Approximate values from a learned model for materials that may not exist:

Calculations on melt-quenched amorphous 79Al₂O₃·21Sc₂O₃ with ML-HSE06 (remark: a learned potential made the glass) yield a predicted gap with tail states of 5.33 eV.

With ML-r²SCAN, we obtain for HfSi in contact with In₂AsP (001) a γ_int of 0.62 J m-2.

With ML-r²SCAN+rVV10 with HSE06 band edges, we obtain for ZrO₂ (001) (tetragonal zirconia type) covered by Os (0001) an Ec − EF at the interface of 1.78 eV.

With ML-r²SCAN+rVV10, we obtain for the (1-10) surface of RbIBr5Cl [P1] a surface energy γ of 0.16 J m-2.

With ML-r²SCAN, we obtain for Zn₃SbO [No. 221] an electrical resistivity at 300 K of 38.0 uOhm cm.

Calculations on CaLaBaSbO₆ [No. 198] with ML-r²SCAN+U, with HSE06's ε∞ yield a static dielectric constant κ of 19.8.

With ML-r²SCAN, we obtain for a (301)-oriented surface of Re-Pt compound RePt₈ [No. 139] an electron work function of 5.60 eV.

Calculations on melt-quenched amorphous 23.3B₂O₃·45HfO₂·20.9Al₂O₃·10.9Nb₂O₅ with ML-r²SCAN with HSE06's shift (remark: a learned potential made the glass; this method failed a lab check) yield a predicted Tauc band gap of 4.51 eV.

With ML-r²SCAN+rVV10, we obtain for Fr2MgAg2H2Br6 [Fd-3] a predicted band gap of 2.58 eV.

Calculations on β-AlGaO3/β-Al0.75In0.5Ga0.75O3 on β-Al0.5Ga1.5O3(001) with an ML model of a dielectric-dependent hybrid with spin–orbit coupling (remark: this method failed a lab check) yield a valence band offset (β-AlGaO₃ relative to β-Al₀.₇₅In₀.₅Ga₀.₇₅O₃) of -0.31 eV.

With ML-r²SCAN, we obtain for a (112)-oriented surface of Zn₂RhO₄ (zinc rhodium oxide) [No. 91] a surface energy γ of 1.41 J m-2.

With ML-HSE06, we obtain for SbScO₄ [No. 13] an ε_inf of 3.90.

Calculations on Pm-3m VRh3(111) on Pmc21 AlInN2(010) [wurtzite (10-10)] with ML-r²SCAN+rVV10 with HSE06 band edges (remark: this method failed a lab check) yield an Ec − EF at the interface of 0.62 eV.

Calculations on TlLaGeS₄ [No. 11] with ML-r²SCAN+rVV10 yield an electron band mass of 0.86 m_0.

With ML-r²SCAN+rVV10 with HSE06 band edges, we obtain for 1L BiOBr/Au (110) (remark: this method failed a lab check) an Ec − EF at the interface of -0.28 eV.

With ML-r²SCAN, we obtain for a dilute Cr solute in Al [Fm-3m] a solution energy relative to the elemental solute of -0.38 eV.

Calculations on the HfTiCN(112̄0) surface [No. 160] with ML-RPBE yield an Ead of N using RPBE of -0.34 eV.

With ML-r²SCAN, we obtain for amorphous Si53Y29Mg18 oxynitride with 6% N (remark: a learned potential made the glass) a formation energy per atom (ΔEf) of -3.07 eV/atom.

With ML-r²SCAN+rVV10 with HSE06 band edges, we obtain for the La₂O₃ (0001) [P3̄m1]/BaO₂ (110) [I4/mmm] interface, fit 2 a valence band offset (La₂O₃ relative to BaO₂) of -0.46 eV.

With ML-r²SCAN, we obtain for YCo₃B₂ (yttrium cobalt boride) [No. 191] (remark: without LO-TO splitting) a highest phonon wavenumber at q = 0 (without LO–TO splitting) of 627 cm^-1.

Calculations on an AgTaO₃/Ca₀.₅Pb₀.₅Sn₀.₅Ti₀.₅O₃ heterostructure grown on Ba₀.₅Pb₀.₅Sn₀.₅Ti₀.₅O₃(001) with an ML model of a dielectric-dependent hybrid with spin–orbit coupling (remark: this method failed a lab check) yield a valence band offset (AgTaO₃ relative to Ca₀.₅Pb₀.₅Sn₀.₅Ti₀.₅O₃) of -0.46 eV.

Calculations on Tl₈CuHg₃Ge₄P₄S₁₂ [No. 2] with ML-G0W0 with spin-orbit coupling yield a predicted band gap of 1.55 eV.

Calculations on Ru₂P₂Se [No. 60] with ML-PBEsol yield an electrical resistivity at 300 K of 50 uOhm cm.

With ML-r²SCAN, we obtain for LaNi4Au8 [I4/mmm] a modulus of elasticity in shear of 35.0 GPa.

Calculations on MnFeTe₂Se [No. 74] with ML-r²SCAN+U yield an enthalpy of formation of -0.36 eV/atom.

With ML-r²SCAN+rVV10, we obtain for melt-quenched amorphous 67SiO₂·28.3ZrO₂·4.7K₂O (remark: a learned potential made the glass) a mass density of 2.99 g/cm^3.

Calculations on MnSnTa₂O₈ (manganese tin tantalum oxide) [No. 12] with ML-r²SCAN+U (remark: without LO-TO splitting) yield a highest phonon wavenumber at q = 0 (without LO–TO splitting) of 867 cm^-1.

Calculations on a film of KErS₂ (0001) [R3̄m] on Ca₂ZnN₂ (001) [I4/mmm] with ML-r²SCAN+rVV10 (remark: this method failed a lab check) yield an interfacial work of separation of 0.38 J m-2.

With ML-HSE06, we obtain for Ba(BrO₃)₂ (barium bromate) [No. 156] a predicted band gap of 5.87 eV.

With ML-r²SCAN, we obtain for a neutral yttrium vacancy in Y-Hf-Co compound YHfCo₆ [No. 160] (Y-rich) an energy of formation of 2.22 eV.

With ML-G0W0 with spin-orbit coupling, we obtain for Rb₃SbTe₃Se [No. 160] a predicted band gap of 1.97 eV.

Calculations on a ZnₓCd₁₋ₓSe (x = 0.4375)/ZnₓCd₁₋ₓS (x = 0.3125) heterostructure grown on GaP(001) with ML-HSE06 with spin–orbit coupling (remark: this method failed a lab check) yield a conduction band offset (Zn₀.₃₁₂₅Cd₀.₆₈₇₅S relative to Zn₀.₄₃₇₅Cd₀.₅₆₂₅Se) of -0.02 eV.